Estimated by a model fitted to DFT

estimated HSE06 predicts that K occupying one Si site paired with substitutional Nb on the Si site at nearest-neighbour distance in alpha-quartz SiO2 in P3221 has a binding energy for E_F pinned at mid-gap of 2.89 eV. ML-HSE06 predicts that antimony replacing a zirconium atom paired with an extra, interstitial nitrogen atom in zircon, ZrSiO4 (remark: shallow levels aren't counted) has a ε(0/-1) above the valence band maximum of 4.31 eV. estimated HSE06 gives Ti substituting for Ge beside Al replacing a Ge atom in rutile GeO2 a binding energy for Al_Ge(-1) + Ti_Ge(0) → Al_Ge–Ti_Ge(-1) of 0.03 eV. ML-predicted HSE06 gives a K_i interstitial beside N substituting for C in diamond a fixed-charge binding energy (q = 0) of 2.66 eV.